Neural-network predictions for materials that may not exist (not simulated directly)

AlGaN₂(101̄0) with a VIr₃ overlayer by ML-r2SCAN -> specific interface energy γi 2.49 J/m²
amorphous P91Bi9 oxide by ML-r2SCAN+rVV10 (remark: a learned potential made the glass) -> density 3.04 g/cm3
amorphous Ge₅₈Se₃₀Nb₁₂ by ML-r2SCAN (remark: a learned potential made the glass) -> zero-frequency dielectric constant 22.5
PtGa2 on β-Ga2O3(100) by ML-r2SCAN -> specific interface energy γi 1.34 J/m²
amorphous In₆₅Sc₁₉Zr₁₃Cu₃ by ML-r2SCAN (remark: a learned potential made the glass) -> energy of formation ΔEf -0.15 eV per atom
CsLaY₂Te₂Se₃(001) in P1̄, from the bulk band edges by ML-HSE06 -> ionization energy 2.86 eV
InGaAs (31.25% In)/aluminum arsenide heterojunction, (001) orientation, at the in-plane lattice constant of InAs by ML-HSE06 with spin–orbit coupling (remark: this method failed a lab check) -> ΔEc (second layer relative to the first layer) 0.70 eV
alumina covered by crystalline Ta₃ZrC₄, interfacial oxygen 2 nm⁻² by ML-r2SCAN (remark: a learned potential made the glass; this method failed a lab check) -> effective work function (EWF) 4.90 eV
boron(101̄1) (R3̄m) grown on beryllium telluride (110) (F4̄3m) by ML-r2SCAN+rVV10 (remark: this method failed a lab check) -> work of separation W_sep 1.62 J/m²
Zr₄Sn₅Ge₂As₈ in R3m by ML-PBEsol -> formation energy from the elements -0.50 eV per atom
Y15AuSi16 in Cmm2 by ML-r2SCAN -> estimated energy band gap 0.00 eV
LaNi₂B₆ in Immm by ML-r2SCAN -> electrical resistivity at 300 K 30.9 μΩ·cm
ScGeSe₃ in R3̄, Ge–Se antisite pair, charge: 0 by ML-r2SCAN+rVV10 -> close anti-site pair energy 3.93 eV
LuMnBO₅ in P2₁/c by ML-r2SCAN+U and HSE06 -> static dielectric constant ε0 13.1
aluminum nitride (0001̄) with a Rh₂Ge overlayer by ML-r2SCAN with HSE06 band edges (remark: this method failed a lab check) -> n-type barrier height 3.28 eV
P6/mmm TaB2(10-11) on Pm-3m RbTaO3(100) by ML-r2SCAN+rVV10 with HSE06 band edges (remark: this method failed a lab check) -> n-type barrier height -0.03 eV
La₂SbTe₃ in P4̄m2 by ML-r2SCAN+rVV10 -> plasma frequency ωp 4.73 eV
Hg₀.₅Mg₀.₅S₀.₈₁₂₅Se₀.₁₈₇₅/GaAsP (43.75% P) heterojunction, (001) orientation, at the in-plane lattice constant of InP by ML-HSE06 with spin–orbit coupling (remark: this method failed a lab check) -> ΔEv (first layer relative to the second layer) -1.21 eV
Cd₃ClF₅ in P2/m by ML-r2SCAN+rVV10 -> G 22.6 GPa
ScAlN₂(110) (Pmc2₁) [wurtzite (10-10)]/dicalcium germanide (011) (Pnma) junction by ML-r2SCAN+rVV10 with HSE06 band edges -> ΔEv (film relative to the substrate) -2.85 eV
YMgO(BO3) in Pnma by ML-HSE06 -> estimated energy band gap 6.07 eV
PdPt₂P₆ in Pbca by ML-r2SCAN -> estimated energy band gap 0.47 eV
K₂SrNpTe₄ in P2/m by ML-r2SCAN+rVV10 -> bulk modulus B0 27.0 GPa
amorphous Ge31Ga13Se48Te8 by ML-r2SCAN+D3 (remark: a learned potential made the glass) -> per-atom formation energy -0.25 eV per atom